Machine-learning estimates, not calculations

Calculations on the +1 state of Cr(i) in anatase TiO2 with ML-predicted r2SCAN yield an activation energy for migration of 0.77 eV.
Calculations on interstitial Ta in charge state 0 in zinc-blende GaAs with estimated r2SCAN yield an energy barrier for diffusion (excluding formation) of 1.62 eV.
With ML-HSE06, we obtain for Ca on In's site next to interstitial Cu in bixbyite In2O3 a neutral complex dissociation energy of 2.76 eV.
With surrogate HSE06, we obtain for a complex of a single Fe atom replacing Si and a single Ge atom replacing Si at nearest-neighbour separation in silicon a binding energy of the neutral pair of 0.02 eV.
Calculations on interstitially diffusing Be with charge +2 in rhombohedral YOF with surrogate r2SCAN yield a migration barrier of 0.88 eV.
With ML-r2SCAN, we obtain for Nb on the C site paired with a C vacancy with charge -1 in SiC (3C) a long-range migration barrier of 5.04 eV.
With estimated HSE06, we obtain for C on B's site next to Zn on B's site in cubic BN (remark: shallow levels aren't counted) a 0/-2 level, VBM-referenced of 5.59 eV.
Calculations on a V_O vacancy paired with a N atom at an interstitial site in monoclinic HfO2 in P21/c with ML-HSE06 yield a binding energy for all-neutral constituents of 3.41 eV.